Estimated by a model fitted to DFT

| crystal | method | remark | result |
|---|---|---|---|
| cubic CoSi(110) grown on tetragonal MoSi2(101) | surrogate r2SCAN+rVV10 | - | ideal work of separation (W_sep) 3.51 J/m2 |
| B2 NdHg(110) grown on orthorhombic perovskite LaCrO3(100) | surrogate r2SCAN+rVV10 | this method failed a lab check: work of separation | ideal work of separation (W_sep) 2.17 J/m2 |
| scheelite-type CaWO4(001) grown on orthorhombic MgTi2O5(110) | surrogate r2SCAN+rVV10 | - | ideal work of separation (W_sep) 0.88 J/m2 |
| trigonal Co2AlSi2(0001) grown on fcc Cu(110) | surrogate r2SCAN+rVV10 | - | ideal work of separation (W_sep) 3.04 J/m2 |
| cubic ZrRh3(100) grown on B2 TbZn(100) | surrogate r2SCAN+rVV10 | - | ideal work of separation (W_sep) 4.53 J/m2 |
| Fm-3m Cu(110) on Pmmn CuTe(001) | surrogate r2SCAN+rVV10 | - | ideal work of separation (W_sep) 1.17 J/m2 |
| cubic RhSi(100) grown on α-Ga(100) | surrogate r2SCAN+rVV10 | - | ideal work of separation (W_sep) 1.91 J/m2 |
| cubic YB6(111) grown on hexagonal La(0001) | surrogate r2SCAN+rVV10 | - | ideal work of separation (W_sep) 2.16 J/m2 |
| Ag(111) in contact with brookite-type TiO2(110) | surrogate r2SCAN+rVV10 | this method failed a lab check: a work of adhesion's change between two substrates | separation work 0.71 J/m2 |
| Pm-3n Nb3Te(111) on I4/mcm CuAl2(110) | surrogate r2SCAN+rVV10 | - | ideal work of separation (W_sep) 3.28 J/m2 |
| hexagonal Nb2GaC(0001) grown on tetragonal CuGaSe2(101) | surrogate r2SCAN+rVV10 | this method failed a lab check: work of separation | ideal work of separation (W_sep) 2.87 J/m2 |
| Ti(0001) in contact with KCl(110) | surrogate r2SCAN+rVV10 | this method failed a lab check: a work of adhesion's change between two substrates | separation work 0.75 J/m2 |
| Pm-3m NdCd(100) on Pm-3m LuMg(110) | surrogate r2SCAN+rVV10 | - | ideal work of separation (W_sep) 2.01 J/m2 |
| hexagonal NdGa2(0001) grown on hexagonal AuSn(10-10) | surrogate r2SCAN+rVV10 | - | ideal work of separation (W_sep) 2.22 J/m2 |
| cubic ErSb(100) grown on triclinic In4Sn3O12(001) | surrogate r2SCAN+rVV10 | this method failed a lab check: work of separation | ideal work of separation (W_sep) 1.69 J/m2 |
| Pm-3m TbHg(110) on Fm-3m Be2C(111) | surrogate r2SCAN+rVV10 | this method failed a lab check: work of separation | ideal work of separation (W_sep) 1.38 J/m2 |